Approximate values from a learned model for known or invented materials (not simulated directly)

ordered Mg₀.₂Zn₀.₈Se in I-4, no. 82; ML-r²SCAN+rVV10; hole eff. mass (ab plane): 0.8 m₀